Machine-learning estimates, not calculations

GdSb(100)/HfTe<sub>3</sub>(001) junction by estimated r2SCAN+rVV10 -> interfacial work of separation 0.97 J/m2
Th(110)/SrNb<sub>4</sub>O<sub>6</sub>(001) junction by estimated r2SCAN+rVV10 -> interfacial work of separation 1.93 J/m2
FePt(100)/SrTiO<sub>3</sub>(100) junction by estimated r2SCAN+rVV10 (remark: this method failed a lab check: work of separation) -> interfacial work of separation 2.34 J/m2
Fd-3m TiW(111) [bcc (111)] on Fm-3m NdSb(100) by estimated r2SCAN+rVV10 -> interfacial work of separation 2.41 J/m2
Cc Cu2SiSe3(010) on Fm-3m Rb2S(110) by estimated r2SCAN+rVV10 -> interfacial work of separation 0.77 J/m2
Fd-3m La2Sn2O7(100) on Fm-3m Ar(100) by estimated r2SCAN+rVV10 -> interfacial work of separation 0.19 J/m2
Au(111)/Cu<sub>3</sub>Al(021) junction by estimated r2SCAN+rVV10 -> interfacial work of separation 2.77 J/m2
Sn(100) on a S-terminated Ti<sub>2</sub>SC(0001) substrate by estimated r2SCAN+rVV10 (remark: this method has passed no lab check, and failed one on pairs that react) -> interfacial work of separation 1.09 J/m2
SrMg(100)/SrCaSi(001) junction by estimated r2SCAN+rVV10 (remark: this method failed a lab check: work of separation) -> interfacial work of separation 1.11 J/m2
NbPd<sub>3</sub>(112)/BP(111)B junction by estimated r2SCAN+rVV10 (remark: this method failed a lab check: work of separation) -> interfacial work of separation 2.52 J/m2
CaPtO3(010) (Cmcm) deposited on PrCuS2(001) (P21/c) by estimated r2SCAN+rVV10 -> interfacial work of separation 2.46 J/m2
Pm-3m ZrRu(100) on Fm-3m GeTe(100) by estimated r2SCAN+rVV10 (remark: this method failed a lab check: work of separation) -> interfacial work of separation 3.33 J/m2
Al(111)/Cu<sub>3</sub>Al(100) junction by estimated r2SCAN+rVV10 -> interfacial work of separation 2.56 J/m2
Sr(111) on TiSi2(001) (C54 structure) by estimated r2SCAN+rVV10 (remark: this method has passed no lab check, and failed one on pairs that react) -> interfacial work of separation 1.55 J/m2
P4/mmm MnIr(112) on P4/mmm MnPt(001) by estimated r2SCAN+rVV10 -> interfacial work of separation 4.02 J/m2
FeNi<sub>3</sub>(100)/YPt<sub>3</sub>(110) junction by estimated r2SCAN+rVV10 -> interfacial work of separation 4.2 J/m2